formula & space group & functional & estimated least direct gap with spin-orbit coupling [eV] \\
\hline
MgAl2AgAsP2 & Cmc21 & ML-GW (G0W0@r2SCAN) & 2.26 \\